Estimated by a model fitted to DFT

P21/c As2Se3(010) on R3m GeTe(11-20) by estimated r²SCAN+rVV10 -> work per unit area to separate the interface into two free surfaces 0.37 J/m2
Ti2GaC(0001) on Zr5Al3C(0001) by estimated r²SCAN+rVV10 -> work per unit area to separate the interface into two free surfaces 3.83 J/m2
Sr2Ru3O10(100) on Pd7Se4(110) by estimated r²SCAN+rVV10 -> work per unit area to separate the interface into two free surfaces 1.37 J/m2
ZrGe(010) on BaO(100) by estimated r²SCAN+rVV10 (remark: this method failed a lab check: work of separation) -> work per unit area to separate the interface into two free surfaces 0.99 J/m2
Mg2Si(111) on ZnTe(111)B by estimated r²SCAN+rVV10 -> work per unit area to separate the interface into two free surfaces 0.97 J/m2
Fe(110) on YbHg(111) by estimated r²SCAN+rVV10 -> work per unit area to separate the interface into two free surfaces 2.41 J/m2
TaSe3(10-1) on Na(110) by estimated r²SCAN+rVV10 -> work per unit area to separate the interface into two free surfaces 1.14 J/m2
Fe3O4(100) on Li3TaO4(001) by estimated r²SCAN+rVV10 (remark: this method failed a lab check: work of separation) -> work per unit area to separate the interface into two free surfaces 1.96 J/m2
Cu2CdGeSe4(001) on CaNb2O4(100) by estimated r²SCAN+rVV10 -> work per unit area to separate the interface into two free surfaces 0.96 J/m2
MgTiO3(10−14) with a Li(110) overlayer by estimated r²SCAN+rVV10 (remark: this method failed a lab check: a work of adhesion's change between two substrates) -> reversible work per unit area to separate the interface into two free surfaces 1.29 J/m2
Pmmn TaNi3(010) on I4/mcm Co2B(110) by estimated r²SCAN+rVV10 -> work per unit area to separate the interface into two free surfaces 4.97 J/m2
P-3m1 PtSe2(0001) on P3121 IrGe4(0001) by estimated r²SCAN+rVV10 -> work per unit area to separate the interface into two free surfaces 0.96 J/m2
CsBr(110) on AlNbO4(110) by estimated r²SCAN+rVV10 -> work per unit area to separate the interface into two free surfaces 0.65 J/m2
P-6m2 TaN(10-11) on F-43m ZnS(100) by estimated r²SCAN+rVV10 (remark: this method failed a lab check: work of separation) -> work per unit area to separate the interface into two free surfaces 2.65 J/m2
TaNi2(001) on SrRuO3(010) by estimated r²SCAN+rVV10 -> work per unit area to separate the interface into two free surfaces 3.45 J/m2
AgGaSe2(103) on LaOF(100) by estimated r²SCAN+rVV10 -> work per unit area to separate the interface into two free surfaces 0.58 J/m2